Machine-learning estimates, not calculations

When vacancy-mediated nickel diffusion on the titanium sublattice in rutile TiO₂ (charge state -2) is calculated with ML-r2SCAN, the migration barrier is 1.83 eV.